Estimates, from a fitted model

# ML-estimated dielectric constant; ML-estimated heat conductivity [W/(cm K)]; ML-estimated bulk modulus [GPa]; ML-estimated shear modulus G [GPa]
AgSnN | 16.8 0.0328 67 30.2
K3BaPrRuCl12 | 7.1 0.0067 21.0 8.9
TmMoBrO₄ | 10.3 0.0264 65 26.7
Ni2ZnSeO6 | 9.1 0.0354 124 53
Ti0.25Zr0.25Hf0.25Ir0.1875Pb0.0625O2 | 40.6 0.0235 175 65
BeAlGeO4(OH) | 7.1 0.065 137 86
Tm2FeSO6 | 11.8 0.0223 111 44.0
NaNbCuO₄ | 14.8 0.0251 89 43.1
Ba0.08SrCa3.92Se5 (C2/m) | 10.3 0.0445 51 33.1
MgCl₀.₀₄F₁.₉₆ | 5.3 0.155 100 53
TbSr₄B₃O₁₀ | 10.6 0.0150 81 39.9
Ga₂MnCoO₆ (#14) | 14.6 0.0367 181 73
Cd₂SeO₅ | 9.4 0.0246 67 24.1
Bi₃Se₄Br₅O₁₀ | 18.5 0.0091 28.8 14.7
NaAl(WO₄)₂ | 10.5 0.0233 105 47.5
Tl₀.₈Na₀.₂BiP₂Se₆ | 25.3 0.0065 28.0 11.9